Estimates for ideal, clean interfaces

Compound & Theory & Remark & Work of separation [J/m²] \\
\hline
A15 Nb3Au (111)/ε-GaSe (0001) stack & estimated r2SCAN+rVV10 & this method failed a lab check: work of separation & 1.6 \\
tetragonal ZnF2 (101)/tetragonal Cu2HgSiTe4 (110) stack & estimated r2SCAN+rVV10 & - & 0.4 \\
cubic LaNi2 (110)/fcc Au (111) stack & estimated r2SCAN+rVV10 & - & 2.9 \\
cubic FeNi3 (111)/tetragonal TiAl (101) stack & estimated r2SCAN+rVV10 & - & 4.6 \\
cubic SrS (100)/hexagonal CrSi2 (10-10) stack & estimated r2SCAN+rVV10 & - & 1.4 \\
cubic HfB12 (110)/fcc Co (110) stack & estimated r2SCAN+rVV10 & - & 5 \\
tetragonal HfO2 (001)/fluorite ThO2 (111) stack & estimated r2SCAN+rVV10 & - & 1.6 \\
Cmcm BaPd(010) on F-43m GaP(110) & estimated r2SCAN+rVV10 & this method failed a lab check: work of separation & 0.9 \\
I4/mmm K2HgO2(001) on P6322 BaAl2O4(0001) & estimated r2SCAN+rVV10 & - & 0.9 \\
interface between Au (111) and GeO2 (110) (rutile type) & estimated r2SCAN+rVV10 & this method failed a lab check: a work of adhesion's change between two substrates & 0.6 \\
hexagonal WN (10-10)/β-ThCl4 (001) stack & estimated r2SCAN+rVV10 & this method failed a lab check: work of separation & 0.3 \\
rhombohedral SnSb2Te4 (0001)/tetragonal Ag4SiO4 (101) stack & estimated r2SCAN+rVV10 & - & 0.8 \\
Pm-3m ScAl3(110) on Pnma LaInO3(001) & estimated r2SCAN+rVV10 & this method failed a lab check: work of separation & 3 \\
interface between Hf (0001) and orthorhombic perovskite-type YAlO3 (100) & estimated r2SCAN+rVV10 & this method failed a lab check: a work of adhesion's change between two substrates & 2.3 \\
Pm-3m TbMg(111) on P63/mmc Dy(0001) & estimated r2SCAN+rVV10 & - & 1.9 \\
orthorhombic ZnSb (100)/TiSi2-type RuAl2 (101) stack & estimated r2SCAN+rVV10 & - & 1.6 \\